{"formula": "Ga5LaBa4", "sg": "I4/mmm, tetragonal", "xc": "ML-r2SCAN+rVV10", "C44 [GPa]": 19.2}
{"formula": "Li2Sr6O", "sg": "P2_1/c, monoclinic", "xc": "ML-r²SCAN", "C44 [GPa]": 9.8}
{"formula": "Dy2Al", "sg": "Pnma", "xc": "ML-r²SCAN", "C44 [GPa]": 38.1}
{"formula": "AlAg2Sr", "sg": "C2/m, monoclinic", "xc": "ML-r²SCAN", "C44 [GPa]": 23.0}
{"formula": "KHSO3", "sg": "P-1, triclinic", "xc": "ML-r²SCAN", "C44 [GPa]": 10.9}
{"formula": "Ca3RaO4", "sg": "P3, trigonal", "xc": "ML-r²SCAN", "C44 [GPa]": 42.5}
{"formula": "Zn2Au2Ca", "sg": "I4/mmm, tetragonal", "xc": "ML-r²SCAN", "C44 [GPa]": 20.9}
{"formula": "Y2SrSe4", "sg": "Cmcm, orthorhombic", "xc": "ML-r2SCAN+rVV10", "C44 [GPa]": 20.6}